Estimates from a network trained on simulations for known or invented materials (not calculations)

ML-r2SCAN+rVV10 predicts that As1 Ga1 S1 Sn1 [No. 156] (T = 300 K) has a median free path (heat carriers) of 69 nm.
ML-r2SCAN meta-GGA gives intermetallic Zr₂Ni₄InRh [No. 164] a Young's modulus of 164 GPa.
ML-r2SCAN meta-GGA gives intermetallic YPd₅Tl [No. 65] a least unscreened plasma energy over polarisations of 3.38 eV.
ML-r2SCAN+U gives Ag1 Co1 Ni4 O9 P1 [No. 16] a universal anisotropy index of 0.37.
ML-r2SCAN and HSE06 predicts that LaI₃ (lanthanum iodide) [No. 176] has a highest polar longitudinal frequency of 148 cm-1.
ML-r2SCAN meta-GGA predicts that Li7 S2 Te2 [No. 12] has a states at Fermi level with spin-orbit coupling of 0.149 per eV per atom.
ML-r2SCAN+rVV10 gives intermetallic Cs₃Pa₈ [No. 148] a reflectance (dip in reflectance) of 54.2 %.
ML-r2SCAN+rVV10 gives intermetallic Ca₂AuBi [No. 123] a colour CIELAB (L*) of 79.9.
ML-r2SCAN meta-GGA gives intermetallic TiRh₄Ga₃ [No. 139] an interband ε2 (1 eV) of 21.3.
ML-r2SCAN+rVV10 predicts that cubic BN(110) grown on tetragonal InGaP₂(001) [zincblende (100)], fit 2 has a shortest distance across of 2.11 Å.
ML-r2SCAN+U gives ZnGeWO6 [P42nm] a vibrational free energy (200 K) of 63.3 meV/atom.
ML-r2SCAN meta-GGA predicts that La₂IrSi₂ (lanthanum iridium silicide) [No. 12] has an interband ε2 (3 eV) of 12.8.
ML-r2SCAN with spin–orbit coupling predicts that Nb1 O10 P2 Re1 [No. 143] has a conduction spin splitting of 7.6 meV.
ML-r2SCAN meta-GGA gives intermetallic SnHfPd₂ [No. 123] an interband ε2 (0.5 eV) of 22.5.
ML-r2SCAN meta-GGA gives FeCoSc2As2 [P-4m2] a states at Fermi level of 0.370 per eV per atom.
ML-r2SCAN+rVV10 predicts that F2 Nb1 Te1 [No. 10] has a volume of 19.8 Å³/atom.